These calculated values have been blurred a little, so none is exact.

Using approximate DFT-HSE06, we find that the association energy (positive means attraction) for neutral pair from neutral constituents for N on the Te site neighboring N on the Te site in cubic ZnTe (remark: a lower state of N_Te–N_Te(-1) may be missing) is 0.07 eV.
According to approximate DFT-HSE06, the association energy (positive means attraction) for neutral pair from neutral constituents for F on the O site neighboring La on the Zr site in monoclinic ZrO<sub>2</sub> (No. 14) equals 5.24 eV.
When a F interstitial defect neighboring an O interstitial defect in 4H-SiC (No. 186) is treated with approximate DFT-HSE06, the association energy (positive means attraction) for neutral pair from neutral constituents is 1.73 eV.
The approximate DFT-HSE06 number for the association energy (positive means attraction) for neutral pair from neutral constituents of S on the P site neighboring Se on the P site in zinc-blende InP is about -0.5 eV.
